Surrogate-model predictions

* Zr(0001) on WB(112) (α-MoB structure): ML-r2SCAN+rVV10 (remark: this method has passed no lab check, and failed one on pairs that react) ideal work of separation 4.57 J/m^2